1L MoS2 contacted by Ti(10-11) by ML-r²SCAN+rVV10 → rigid work of separation 3.9 J m⁻²
BaWYO6 (C2, monoclinic) by ML-r²SCAN and HSE06 → high-frequency relative permittivity 3.8
Pnna BiNbO4(010) on P212121 KAs(001) by ML-r²SCAN+rVV10 with HSE06 band edges → valence band offset of BiNbO4 with respect to KAs -2.9 eV
Ca4AuSb3 (Cc, monoclinic) by ML-r²SCAN+rVV10 (remark: without LO-TO splitting) → highest Γ-point phonon frequency 209 cm^-1
CaSi2O5 (Pbam, orthorhombic) by ML-r2SCAN meta-GGA → high-frequency relative permittivity 3.2
Mn12In2Cu5Ni10SnRh6 (R-3m, rhombohedral) by ML-r2SCAN meta-GGA → formation energy per atom -0.3 eV/atom
Zr2Si/AlAs(110) contact by ML-r2SCAN meta-GGA → specific interface energy γi 0.8 J m⁻²
Ni (Fm-3m), dilute W solute by ML-r2SCAN meta-GGA → solution enthalpy referenced to the pure solute element -0.1 eV
Im-3m Li(100)/Pnma CaH2(100) by ML-r²SCAN+rVV10 with HSE06 band edges (remark: this method failed a lab check) → barrier height ΦBn 0.9 eV
Ba2Na6SrCe3O12 (P-1, triclinic) by ML-r²SCAN0 → predicted energy band gap 5.1 eV
a-SiO2/a-HfO2 (Nb oxide layer, 10.9×10¹⁴ cations cm⁻²) by ML-r2SCAN meta-GGA (remark: a learned potential made the glass; this method failed a lab check; the HfO2 is largely crystalline) → threshold voltage shift -0.24 V
Zn13CoCu6Rh10 (01-12) surface (P-3m1, trigonal) by ML-r2SCAN meta-GGA → surface energy γ 1.7 J m⁻²
Ba3(CN2)2 (Immm, orthorhombic), neutral N monovacancy, N-rich by ML-r2SCAN meta-GGA → E_f 2.5 eV
CrPS3 bilayer by ML-r²SCAN+rVV10 (remark: this method failed a lab check) → interfacial work of separation 0.27 J m⁻²
W3Te2Se4 (P-6m2, hexagonal), substitutional Sm on the W site, in the growth that favours it most by ML-r²SCAN+rVV10 with HSE06 band edges (remark: further charges may be stable) → formation energy (EF = Eg/2) 3.3 eV
LiSc4VSn4O13 (101) surface (P-1, triclinic) by ML-r2SCAN meta-GGA → ionization potential (IP) 4.7 eV
CHLiO2 (C2/c, monoclinic) by ML-r²SCAN+rVV10 → electron band mass 4 m₀
Mg2Zr3O8 (C2/m), (11-1) surface by ML-r2SCAN meta-GGA → surface energy γ 0.9 J m⁻²
Mg3AlB8 (10-11) surface (P6/mmm, hexagonal) by ML-r2SCAN meta-GGA → surface energy γ 2.1 J m⁻²
IrSi/InAs(001) contact by ML-r2SCAN meta-GGA → specific interface energy γi 1.3 J m⁻²
a-Ba0.8Hf0.2O1.2/GaN insulator-semiconductor interface by ML-r²SCAN with hybrid band edges (remark: a learned potential made the glass; this method failed a lab check) → electron barrier height 1.2 eV
Ho3GaTe2 (C2/m, monoclinic) by ML-r²SCAN+rVV10 → plasma frequency ωp 2.2 eV
GaAs (P63mc, hexagonal), substitutional Zn on the Ga site by ML-HSE06 hybrid DFT (remark: further charges may be stable) → transition level ε(0/-) measured from the VBM 0.0 eV
type-I clathrate Ba4Si23 by ML-r2SCAN meta-GGA → predicted energy band gap 0.0 eV
1L WS2 contacted by As(0001) by ML-r²SCAN+rVV10 with HSE06 band edges (remark: this method failed a lab check) → barrier height ΦBn 0.5 eV
aluminum silicon yttrium oxide glass (Si/(Al+Si+Y) = 0.29, Y/(Al+Si+Y) = 0.2) by an ML model of a learned potential → ρ 3.2 g/cm³
Zn0.9375Mg0.0625O/ZnO grown on GaN(0001) by ML-HSE06 + spin-orbit coupling (remark: this method failed a lab check) → conduction band offset of ZnO with respect to Mg0.0625Zn0.9375O -0.1 eV
CaSbSe2I (C2/m, monoclinic) by ML-r²SCAN+rVV10 → formation energy per atom -1.2 eV/atom
Zn4O(AsO4)2 (P21/c, monoclinic), substitutional C on the As site, in the growth that favours it most by ML-r²SCAN with HSE06 band edges (remark: further charges may be stable) → formation energy (EF = Eg/2) 2.1 eV
HfRh3Ga2 (P-3m1, trigonal) by ML-r2SCAN meta-GGA → formation energy per atom -0.9 eV/atom
Pb5Zr4TiO15 (P1, triclinic) by ML-B3LYP → predicted energy band gap 4.2 eV
SnV6O8F6 (C2/m) by ML-HSE06 hybrid DFT → predicted energy band gap 1.9 eV